Properties predicted by machine learning (not first-principles results):

When NaInB2Te4 [I422] is calculated with ML-r2SCAN, the electronic permittivity by r2SCAN is 9.7.

We ran ML-HSE06 on Na8CeO6 [R-3] and found that its electronic permittivity is 2.88.

When CdO2 [Pa-3] is calculated with ML-HSE06, the electronic permittivity is 3.73.

We ran ML-HSE06 on LaTlGa4O9 [P3] and found that its electronic permittivity is 3.93.